Formula  Space group  Theory  Linear birefringence
B3AsO6  P212121  ML-HSE  0.13
RbTlBr4  P212121  ML-HSE  0.03
BaV2O6  Pnma  ML-HSE06, of the electrons alone, at long wavelengths  0.20
triclinic In2ZnSe3S  P1, no. 1  ML-r²SCAN  0.05
Na2BiRuPb2N2O11  Fm-3m  ML-HSE  0.01
trigonal Ga2Zn2Te3S2  P-3m1, no. 164  ML-r2SCAN and r2SCAN+rVV10  0.24
La2Ag2O2TeS  P4mm  ML-HSE  0.09
triclinic V4CaSrO12  P-1, no. 2  ML-r²SCAN  0.13